crystal & symmetry & system & theory & remark & result \\
\hline
LiClO3 (lithium chlorate) & Pna2_1 & (010) facet, from the bulk band edges & ML-r2SCAN meta-GGA & - & ionization potential 8.1 eV \\
Cs6Sb2PF21 & P-42m & - & ML-r2SCAN meta-GGA & without LO-TO splitting & ω_max(Γ) 774 cm-1 \\
AgHfS2 (01-11) surface & P3m1 & - & ML-r2SCAN meta-GGA & - & WF 4.2 eV \\
AgMgUS4 & R3m & - & ML-r2SCAN meta-GGA & - & effective mass of a hole (m*_h) 2.8 m_0 \\
Dy2O2Te (103) (I4/mmm) with a BiOI (001) (P4/nmm) overlayer & - & - & ML-r2SCAN+rVV10 with HSE06 band edges & 4f levels left out & ΔE_v (film relative to the substrate) -2.5 eV \\
ZrCrGaSiMo & P3 & (0001) surface & ML-r2SCAN meta-GGA & - & surface formation energy 2.1 J m⁻² \\
Sr2PbS4 & Pbam & (110) surface & ML-r2SCAN+rVV10 & - & surface formation energy 0.6 J m⁻² \\
YIn2Ga3N6 & I-42d & neutral Ga vacancy, Ga-rich & ML-r2SCAN+rVV10 & - & E_form 6.4 eV \\
Bi3AgSiS7 & P6_3 & - & ML-HSE06 hybrid DFT & - & formation energy -0.5 eV/atom \\
perovskite strontium germanate (331) surface & - & - & ML-RPBE & - & H adsorption energy (RPBE) -0.2 eV \\
Cu2CdGeS4 (110) (Pmn2_1) with a MgF2 (100) (P4_2/mnm) overlayer & - & - & ML-r2SCAN+rVV10 with HSE06 band edges & - & ΔE_v (film relative to the substrate) -5.7 eV \\
PbAg2O2 (001) surface & I4_1/amd & from the bulk band edges & ML-HSE06 hybrid DFT & - & ionization potential 5.2 eV \\
Mg7Si8SnS3O21 & P-1 & interstitial O & ML-r2SCAN with HSE06 band edges & further charges may be stable & (1+/0) thermodynamic transition level above the valence band edge 0.6 eV \\
sodalite-type Mg4P6N12S & - & Co(Mg) center & ML-HSE06 hybrid DFT & further charges may be stable & acceptor ionization energy (0/1-) 4.7 eV \\
PdAl5 (11-21) surface & P6/mmm & - & ML-r2SCAN+rVV10 & - & WF 4.3 eV \\
LaMg3 (10-10) surface & P6_3/mmc & - & ML-r2SCAN meta-GGA & - & WF 3.2 eV \\
Ti6Pd5Al & Immm & - & ML-r2SCAN meta-GGA & - & formation energy -0.5 eV/atom \\
SnO (001) (litharge type)/Ta (110) interface & - & - & ML-r2SCAN+rVV10 with HSE06 band edges & - & Schottky barrier height for electrons -0.1 eV \\
BaMg9In3Ru6Rh2 & Fmm2 & - & ML-r2SCAN meta-GGA & - & ħω_p 2.8 eV \\
LuNbO4 (lutetium niobate) & C2/c & H(i) center & ML-HSE06 hybrid DFT & further charges may be stable & (1+/0) thermodynamic transition level above the valence band edge 4.0 eV \\
KNb0.25Sb0.75O3/PbTiO3 on Y0.5Bi0.5Sc0.5Lu0.5O3(001) & - & - & an ML model of a dielectric-dependent hybrid + spin-orbit coupling & this method failed a lab check & ΔE_c (second layer relative to the first layer) 1.0 eV \\
melt-quenched amorphous copper-zirconium-nickel-oxygen (48 at.% Cu, 24 at.% Zr, 18 at.% Ni and 10 at.% O, density 1.769 g/cm³) & - & - & ML-r2SCAN+rVV10 & a learned potential made the glass & formation energy -0.5 eV/atom \\
CdInTeSe & Cc & - & ML-r2SCAN meta-GGA & - & effective mass of a hole (m*_h) 0.6 m_0 \\
LiPtCrO4 & P4_122 & - & ML-r2SCAN+U & - & electron effective mass 1.6 m_0 \\